Within ML-r2SCAN, the (101) surface of K2Li2SiO4 [P-1] is found to have an E_surf of 0.51 J/m2.
Within ML-r2SCAN, the (321) face of V2Hf [I4122] is found to have an E_surf of 2.24 J/m2.
Within ML-r2SCAN, the (001) face of Mo2SnO7 [Pnna] is found to have an E_surf of 0.29 J/m2.
The (100) face of beta-potassium chromate was studied in ML-r2SCAN, where its E_surf equals 0.33 J/m2.
The (331) face of Sc2CO [Fd-3m] was studied in ML-r2SCAN, where its E_surf equals 1.89 J/m2.
Within ML-r2SCAN, the (113) face of AuNbTa2 [P4/mmm] is found to have an E_surf of 2.35 J/m2.
The (110) face of Hg8Ag15RbSi8Se24S8 [P1] was studied in ML-r2SCAN, where its E_surf equals 0.23 J/m2.
The (112) face of Pr4CrGa2N7 [Immm] was studied in ML-r²SCAN+rVV10, where its E_surf equals 1.51 J/m2.
Within ML-r2SCAN, the (210) surface of ZrRuIrZn [F-43m] is found to have an E_surf of 2.33 J/m2.
The (110) face of VTiN [P4/nmm] was studied in ML-r2SCAN, where its E_surf equals 2.15 J/m2.
The (11-2) face of silver indium tungstate (AgInW2O8) [C2/c] was studied in ML-r2SCAN, where its E_surf equals 0.64 J/m2.
Within ML-r2SCAN, the (001) face of Ca10YMg5Zn3As2Ir24 [P4mm] is found to have an E_surf of 0.79 J/m2.
The (110) face of MoNbZr [I4mm] was studied in ML-r2SCAN, where its E_surf equals 2.02 J/m2.
The (0001) face of LuScPtV3C3Bi [R3] was studied in ML-r2SCAN, where its E_surf equals 0.68 J/m2.
Within ML-r2SCAN, the (20-21) face of In4K2O7 [P-31m] is found to have an E_surf of 0.91 J/m2.
The (110) face of AlC2P [I-42d] was studied in ML-r2SCAN, where its E_surf equals 2.58 J/m2.
The (001) face of SnSc2Te [C2/c] was studied in ML-r²SCAN+rVV10, where its E_surf equals 0.81 J/m2.
The (010) face of Ag8K2Ge [Amm2] was studied in ML-PBEsol, where its E_surf equals 0.63 J/m2.
The (10-10) surface of Li6Zn3N4 [P3m1] was studied in ML-r2SCAN, where its E_surf equals 0.86 J/m2.
Within ML-r2SCAN, the (211) face of PtSrGe3 [Pm-3n] is found to have an E_surf of 0.71 J/m2.
The (201) face of RuFeSi4 [Cmmm] was studied in ML-r2SCAN, where its E_surf equals 1.71 J/m2.
Within ML-r2SCAN, the (301) face of Ti5Be3Si4Ni4 [P2/m] is found to have an E_surf of 2.32 J/m2.
The (11-1) face of C12H15NO2 [P21] was studied in ML-r²SCAN+rVV10, where its E_surf equals 0.12 J/m2.
Within ML-r²SCAN+rVV10, the (10-14) surface of Ca3Al4O9 [R32] is found to have an E_surf of 1.54 J/m2.
Within ML-r2SCAN, the (011) face of Ta2Fe4O9 [C2] is found to have an E_surf of 0.90 J/m2.
The (110) surface of NbCoRuGa [F-43m] was studied in ML-RPBE, where its E_surf equals 1.82 J/m2.
The (-112) surface of Hf7SiO16 [P-1] was studied in ML-r2SCAN, where its E_surf equals 1.21 J/m2.
The (110) face of Ga2Ir5Fe [Cmmm] was studied in ML-r2SCAN, where its E_surf equals 2.23 J/m2.
Within ML-r2SCAN, the (113) face of FeVSi2 [Amm2] is found to have an E_surf of 2.03 J/m2.
The (105) face of InMn8 [I4/mmm] was studied in ML-r2SCAN, where its E_surf equals 1.49 J/m2.
Within ML-r2SCAN, the (111) face of palladium disulfide (PdS2) [C2/c] is found to have an E_surf of 0.72 J/m2.
Within ML-r2SCAN, the (010) face of GaSiP2AuF12 [P-1] is found to have an E_surf of 0.07 J/m2.